Machine-learning estimates for materials that may not exist (not calculations):

With ML-r2SCAN+rVV10, we obtain for a tetragonal Y₄MnSe₃(001) slab (I4/mmm, #139) a work function of 2.92 eV.
Calculations on the (011) surface of MnPdAs2 (Pmn21) with ML-r2SCAN meta-GGA yield a work function of 4.92 eV.
With ML-r2SCAN meta-GGA, we obtain for an orthorhombic LaNd₃Os₄Si₁₂(210) slab (Imm2, #44) a work function of 4.11 eV.
Calculations on a tetragonal TiSn₈Sb₉As(118) slab (I4/mmm, #139) with ML-r2SCAN+rVV10 yield a work function of 4.39 eV.